Values estimated by a neural network.

Cl1 In1 O4 W1 (No. 12)
functional: ML-hybrid DFT (HSE06)
predicted band gap: 5.07 eV

C3 N3 Rh1 Sr3 (No. 176)
functional: ML-hybrid DFT (HSE06)
predicted band gap: 1.31 eV

Li6Be3Si3Te4S8 (P-1)
functional: ML-hybrid DFT (HSE06)
predicted band gap: 3.07 eV

AgPd3O4 (Pm-3n)
functional: ML-hybrid DFT (HSE06)
predicted band gap: 0.00 eV

GaC₄NH₃Cl (No. 15)
functional: ML-hybrid DFT (HSE06)
predicted band gap: 3.86 eV

yttrium thorium gallium nitride YTh₅Ga₂₅N₁₀ (No. 160)
functional: ML-hybrid DFT (HSE06)
predicted band gap: 0.00 eV

H₁₂WC₁₁O₇ (No. 167)
functional: ML-G0W0 with spin-orbit coupling
predicted band gap: 4.88 eV

Br2 Hg1 Sr1 Te1 (No. 166)
functional: ML-hybrid DFT (HSE06)
predicted band gap: 2.38 eV

FrNiZr2S4 (Cmcm)
functional: ML-hybrid DFT (HSE06)
predicted band gap: 0.00 eV

C1 Cl2 O3 Sc2 (No. 11)
functional: ML-hybrid DFT (HSE06)
predicted band gap: 4.79 eV

Co3 Ni3 O16 P4 (No. 81)
functional: ML-hybrid DFT (HSE06)
predicted band gap: 4.31 eV

As3 Li3 S4 Sb5 (No. 42)
functional: ML-hybrid DFT (HSE06)
predicted band gap: 0.00 eV